Surrogate-model predictions for materials that may not exist (not simulated directly):

Pd2TiZn (Fm-3m), one zinc and one palladium atom with their lattice sites swapped, charge: 0 | ML-r2SCAN | formation energy of a pair of neighbouring anti-site defects: 0.74 eV
S14Ta2Y7 (Cmc2_1) | ML-HSE06 | ε∞: 7.42
B3FK2N2O2 (Pna2_1) | ML-r2SCAN | K0: 51.6 GPa
Zr(10-10)–1L MoTe2 interface | ML-r2SCAN+rVV10 with HSE06 band edges (remark: this method failed a lab check) | Schottky barrier height for electrons: 0.71 eV
interface between amorphous P0.8Mg0.2O1.02N0.25 and 4H-SiC | ML-r2SCAN with hybrid band edges (remark: a learned potential made the glass; this method failed a lab check) | conduction band step from 4H-SiC to P0.8Mg0.2O1.02N0.25: 3.56 eV
CNi3Zr3 (Fd-3m), one nickel and one zirconium atom with their lattice sites swapped, charge: 0 | ML-r2SCAN | formation energy of a pair of neighbouring anti-site defects: 2.28 eV
non-crystalline Se45Ge26Sb22Ga7 | ML-r2SCAN+D3 (remark: a learned potential made the glass) | predicted Eg excluding tail states: 1.29 eV
KAs3O8 (P-3) | ML-r2SCAN | average lattice thermal conductivity κL at 300 K without isotope scattering (Boltzmann transport equation, r2SCAN): 2.71 W/mK